Predictions of a model fitted to DFT for real and hypothetical materials (not first-principles results):

| Crystal | Symmetry | System | Theory | Remark | Valence band maximum below the vacuum level [eV] |
|---|---|---|---|---|---|
| Cs2Ca3GeSbBr13 | Cc | (201) surface | ML-r2SCAN+rVV10 | - | 5.86 |
| Ba$_{2}$S$_{2}$SeZn | Pna2$_{1}$ | (110)-oriented surface | ML-r2SCAN+rVV10 | - | 4.55 |
| Cl$_{9}$NW$_{2}$ | P2$_{1}$/c | (11-2)-oriented surface | ML-r2SCAN+rVV10 | - | 7.75 |
| AuBr$_{4}$O$_{12}$Rb | P-1 | (100)-oriented surface | ML-r2SCAN meta-GGA | - | 7.70 |
| AsCa$_{6}$Cd$_{2}$Na$_{12}$O$_{24}$Ta$_{3}$ | P2$_{1}$/c | (10-2)-oriented surface | ML-r2SCAN meta-GGA | - | 3.97 |
| Hf$_{2}$O$_{16}$Ta$_{2}$Ti$_{3}$Zn | P-1 | (41-1)-oriented surface | ML-r2SCAN meta-GGA | - | 7.43 |
| stannite silver zinc tin sulfide | - | (001)-oriented surface | ML-r2SCAN meta-GGA | - | 5.26 |
| As$_{4}$In$_{6}$K$_{4}$Mg$_{2}$S$_{13}$ | I-42m | (110)-oriented surface | ML-r2SCAN meta-GGA | - | 4.61 |
| CrGe$_{2}$LiO$_{6}$ | C2/c | (100)-oriented surface | ML-r2SCAN+U | - | 5.74 |
| BaTe (barium telluride) | P6$_{3}$/mmc | (10-10)-oriented surface | ML-r2SCAN+rVV10 | - | 4.47 |
| LiSrBi | F-43m | (110) surface | ML-r2SCAN meta-GGA | - | 3.74 |
| PbDyFeGeO6 | P21 | (130) surface | ML-r2SCAN meta-GGA | 4f levels left out | 5.48 |